About these data: all values are estimated by a machine-learned model of the named method and are neither calculated nor measured. Some random noise has been added.

Method: estimated HSE06; property: pair binding energy (neutral defects, energy released on pairing); structure: a pair made of niobium incorporated on the germanium sublattice and selenium incorporated on the germanium sublattice in zinc-blende SiGe (an ordered alloy); value: about 0.9 eV.
If estimated HSE06 is used for Ag on Ge's site next to W on Si's site in zinc-blende SiGe (F-43m, an ordered alloy), the resulting pairing energy (isolated defects minus complex) for neutral defects is about 0.79 eV.
The table lists the estimated HSE06 interstitial-to-cluster binding energy for α-Ge containing one Hf atom in an interstitial position attached to a monovacancy with four Mg substituted in its first shell (remark: all defects neutral) as about 1.7 eV.
The entry for interstitial vanadium next to interstitial Zr in rutile GeO2 (P42/mnm) records the estimated HSE06 pairing energy (neutral defects, energy released on pairing) as 0.4 eV.
Within estimated HSE06, the binding energy E_b (energy cost of separating the pair) for neutral pair from neutral constituents for an interstitial Zr atom next to Cu at the La position in hexagonal lanthanum oxide comes to about 7.1 eV.
If estimated HSE06 is used for the Ru$_{Al}$–Sc$_{Al}$ center in wurtzite aluminum nitride (P6$_{3}$mc), the resulting pair binding energy (> 0 is attractive) for neutral defects is 0.79 eV.
For substitutional manganese complexed with substitutional sodium in diamond (C), estimated HSE06 gives the binding energy (positive if they attract) (between neutral defects) as 2.05 eV.
The estimated HSE06 result for the E_b for neutral defects (positive means attraction) of substitutional C on the O site complexed with substitutional Cl on the O site (CO–ClO) in cubic Y2O3 (Ia-3, No. 206) is 4.0 eV.
Evaluating the best-site segregation energy (interface minus semiconductor interior) for one Al atom in place of a host Si atom at the interface between ZrGe2 and SiGe (110) (remark: an idealized interface) with estimated r²SCAN gives -0.5 eV.
In estimated r²SCAN, the work of separation (relaxed separated slabs minus the joined interface, per unit area, with the impurity on its preferred side) associated with the interface between Cr (110) and N-ended Ti3AlN (001) (antiperovskite structure) containing 4.0 B atoms per square nanometre (remark: not checked against measurements) is about 4.65 J/m2.
The estimated HSE06 data give the pair binding energy for neutral defects (positive if bound) for N on O's site next to interstitial Zr in MgO (Fm-3m) as 5.34 eV.
Property: complex binding energy (neutral pair from neutral constituents, positive if bound); system: the Nb(i)–Sb(Si) center in zinc-blende SiGe (compositionally ordered alloy); estimated HSE06 value: about 0.0 eV.
Turning to a single Ti interstitial at the buried interface of Sc-covered Ge (100) (remark: an idealized interface), the estimated r²SCAN interface segregation energy (referenced to the dopant inside the semiconductor, negative if the best interface site attracts it) amounts to -1.6 eV.
Applied to the In (101)/N-ended TaN (0001) (tungsten carbide structure) stack with Cl at a coverage of 0.43 ML between the layers (remark: not checked against measurements), estimated r²SCAN gives the interfacial work of separation (both surfaces relaxed, impurity retained by the one that binds it more strongly) as 1.0 J/m2.
The predicted interfacial segregation energy for the Ni interstitial at the buried interface of Dy0.9Si0.1O1.55-covered SiGe (100) (remark: an idealized interface; a learned potential made the glass), using estimated r²SCAN, is about -0.6 eV.
